Machine-learning estimates, not calculations

Fm-3m HfO2(111) on P63/mmc MoS2(0001); ML-r2SCAN+rVV10; interfacial work of separation 0.38 J/m^2
hexagonal NbB2(11-20) deposited on rhombohedral MnTiO3(01-12); ML-r2SCAN+rVV10 (remark: this method failed a lab check: work of separation); interfacial work of separation 1.88 J/m^2
P6/mmm YSi2(10-10) on P-4m2 InGaSb2(001) [zincblende (100)]; ML-r2SCAN+rVV10 (remark: this method failed a lab check: work of separation); interfacial work of separation 0.84 J/m^2
I4/mcm Ta5Ge3(110) on Pm-3m LaPd3(111); ML-r2SCAN+rVV10; interfacial work of separation 3.22 J/m^2
tetragonal TiAl3(112) deposited on hcp Os(0001); ML-r2SCAN+rVV10; interfacial work of separation 4.57 J/m^2
tetragonal FePt(001) deposited on α-Bi2Ti4O11(201); ML-r2SCAN+rVV10 (remark: this method failed a lab check: work of separation); interfacial work of separation 2.18 J/m^2
P63/mmc Ru(0001) on Pnma NiGe(001); ML-r2SCAN+rVV10; interfacial work of separation 3.33 J/m^2
Cmcm Pd3S(110) on Pbcn W2C(101); ML-r2SCAN+rVV10; interfacial work of separation 4.02 J/m^2
trigonal NiTe2(0001) deposited on orthorhombic YSi(111); ML-r2SCAN+rVV10; interfacial work of separation 1.3 J/m^2
D03 LaMg3(110) deposited on tetragonal ZrO2(100); ML-r2SCAN+rVV10 (remark: this method failed a lab check: work of separation); interfacial work of separation 1.62 J/m^2
Im-3m W(111) on Fm-3m DyH2(111); ML-r2SCAN+rVV10; interfacial work of separation 2.71 J/m^2
P-6m2 MoC(11-20) on I4/mcm Pt3Ge(101); ML-r2SCAN+rVV10; interfacial work of separation 4.32 J/m^2
tetragonal Ta5Ge3(110) deposited on hexagonal SrP(10-10); ML-r2SCAN+rVV10 (remark: this method failed a lab check: work of separation); interfacial work of separation 2.3 J/m^2
P-62m TaN(10-10) on P63mc InN(10-10); ML-r2SCAN+rVV10 (remark: this method failed a lab check: work of separation); interfacial work of separation 2.89 J/m^2
Pnma SrNbO3(010) on Cmcm ZrSi(010); ML-r2SCAN+rVV10; interfacial work of separation 1.81 J/m^2
scheelite-type ZrGeO4(112) deposited on tetragonal YPO4(100); ML-r2SCAN+rVV10; interfacial work of separation 1.86 J/m^2
C49 ZrSi2(001) deposited on rhombohedral SnSb2Te4(0001); ML-r2SCAN+rVV10 (remark: this method failed a lab check: work of separation); interfacial work of separation 0.7 J/m^2
hexagonal Ti2AlC(0001) deposited on tetragonal K2PdCl4(100); ML-r2SCAN+rVV10 (remark: this method failed a lab check: work of separation); interfacial work of separation 2.74 J/m^2
cubic ScAl3(110) deposited on cubic RbAu(110); ML-r2SCAN+rVV10 (remark: this method failed a lab check: work of separation); interfacial work of separation 1.34 J/m^2
L12 ScRh3(100) deposited on CsCl-type TmTl(110); ML-r2SCAN+rVV10; interfacial work of separation 3.83 J/m^2
hexagonal La(0001) deposited on tetragonal InGaP2(112) [zincblende (110)]; ML-r2SCAN+rVV10 (remark: this method failed a lab check: work of separation); interfacial work of separation 2.29 J/m^2
R-3m Ca2AsI(10-14) on Fd-3m C(110); ML-r2SCAN+rVV10; interfacial work of separation 1.32 J/m^2
Pm-3m NdCd(100) on Im-3m Ta(100); ML-r2SCAN+rVV10; interfacial work of separation 2.78 J/m^2
MAX-phase Ti2AlN(0001) deposited on SnSe(100) [Pnma]; ML-r2SCAN+rVV10 (remark: this method failed a lab check: work of separation); interfacial work of separation 2.78 J/m^2
Nb(110) bonded to TaN-terminated Ta2N(11−21) (ε-Fe2N type); ML-r2SCAN+rVV10 (remark: this method has passed no lab check, and failed one on pairs that react); interfacial work of separation 4.24 J/m^2
F-43m TmNiSb(110) on Pm-3m BaZrO3(110); ML-r2SCAN+rVV10; interfacial work of separation 1.84 J/m^2
Pb(001) bonded to MoC(10−11) (tungsten carbide type); ML-r2SCAN+rVV10 (remark: this method has passed no lab check, and failed one on pairs that react); interfacial work of separation 1.8 J/m^2
trigonal Rb2PtC2(10-10) deposited on orthorhombic Rb2S3(010); ML-r2SCAN+rVV10; interfacial work of separation 0.5 J/m^2
Im-3m Fe(100) on P63/mmc Sr(0001); ML-r2SCAN+rVV10; interfacial work of separation 1.65 J/m^2
TiN(001) bonded to SrHfO3(001) (orthorhombic perovskite type); ML-r2SCAN+rVV10 (remark: this method failed a lab check: a work of adhesion's change between two substrates); interfacial work of separation 1.17 J/m^2
I41/amd ThSiO4(100) on Pmn21 Ag3PS4(100); ML-r2SCAN+rVV10; interfacial work of separation 0.78 J/m^2
Pmc21 ScAlN2(010) [wurtzite (10-10)] on P4/nmm Ba2OTe(001); ML-r2SCAN+rVV10; interfacial work of separation 1.29 J/m^2